# Estimates from a network trained on simulations for possibly hypothetical materials

When monoclinic Ba2Al5Zn16Ag6 in C2/c is calculated with ML-DFT (r2SCAN), the rigidity modulus is 37.3 GPa.